# A fitted model's guesses for known or invented materials (not simulated directly)

ML-r²SCAN+rVV10 predicts that TlIrO₃ (R3̄) has a hole effective mass along c of 2.24 mₑ.
ML-r²SCAN+U gives GaY(AuO₃)₂ (R3̄) a hole effective mass along c of 2.83 mₑ.
ML-r²SCAN+rVV10 predicts that Rb₃HgCl₅ (I4/mcm) has a hole effective mass along c of 6.5 mₑ.
ML-r2SCAN gives SmAgUO5 (P212121) a hole effective mass along c of 7.5 mₑ.
ML-r2SCAN predicts that Ni2(BO3)Cl (Pnma) has a hole effective mass along c of 6.7 mₑ.
ML-r2SCAN gives NaTaSiO₅ (P2₁/c) a hole effective mass along c of 2.40 mₑ.
ML-r2SCAN predicts that GdIn₃O₆ (P3̄m1) has a hole effective mass along c of 3.6 mₑ.
ML-r²SCAN+rVV10 gives Pb₃Br₅Cl (C2/m) a hole effective mass along c of 1.64 mₑ.
ML-r2SCAN gives hexagonal barium dihydride a hole effective mass along c of 0.83 mₑ.
ML-r2SCAN predicts that Pm3InS6 (Pnnm) has a hole effective mass along c of 1.20 mₑ.
ML-r2SCAN gives Sr3LaTa3O12 (R3m) a hole effective mass along c of 5.6 mₑ.
ML-r2SCAN predicts that BaTcO₃ (P6₃/mmc) has a hole effective mass along c of 4.3 mₑ.
ML-r²SCAN+rVV10 predicts that Na₁₈In₆SnBr₈Cl₁₈ (P1̄) has a hole effective mass along c of 2.43 mₑ.
ML-r²SCAN+rVV10 predicts that K₃Sn₅I₃F₁₀ (Cmcm) has a hole effective mass along c of 1.23 mₑ.
ML-r2SCAN predicts that BeCdSi₂As₄ (C2) has a hole effective mass along c of 0.35 mₑ.
ML-r2SCAN predicts that gadolinium metaborate (C2/m) has a hole effective mass along c of 2.38 mₑ.
ML-r²SCAN+U predicts that FeTa2O5N (Pmn21) has a hole effective mass along c of 3.7 mₑ.
ML-r2SCAN gives NaKCdF4 (Cmcm) a hole effective mass along c of 2.95 mₑ.
ML-r2SCAN predicts that HgZnOS (Cmcm) has a hole effective mass along c of 1.00 mₑ.
ML-r²SCAN+rVV10 gives Ba2ZrS6 (P42/nmc) a hole effective mass along c of 5.4 mₑ.
ML-r²SCAN+rVV10 gives Fr₂KAlP₂ (Ibam) a hole effective mass along c of 0.67 mₑ.
ML-r²SCAN+rVV10 predicts that RbZnClF₂ (Cmcm) has a hole effective mass along c of 3.2 mₑ.
ML-r2SCAN predicts that Cs₃Na₃ZrTi₂O₉ (P1̄) has a hole effective mass along c of 9.1 mₑ.
ML-r²SCAN+rVV10 gives SrNdAgSe3 (Pnma) a hole effective mass along c of 1.27 mₑ.